Rough figures, taken from calculations and perturbed at random

Formula; System; Theory; Remark; Result
β-Ga2O3; pair made of a Sn substitutional on Ga and a Ca substitutional on Ga; approximate HSE06; -; transition level ε(0/+) measured from the VBM 0.46 eV
alpha-Al2O3; pair made of a F substitutional on O and a C substitutional on Al; approximate HSE06; C_Al–F_O can rearrange into a lower defect; transition level ε(2+/3+) measured from the VBM 0.3 eV